{"formula": "ZnIn2SiN4", "sg": "I-42m", "xc": "ML-r2SCAN meta-GGA", "ε_inf": 6.04}
{"formula": "CuRuF6", "sg": "P-1", "xc": "ML-HSE06 hybrid DFT", "ε_inf": 2.95}